Formula & Theory & Remark & Estimated band gap E$_g$ excluding band-tail states [eV] \\
\hline
amorphous Ge35Sb9S48Se8 & ML-HSE & a learned potential made the glass & 2.28 \\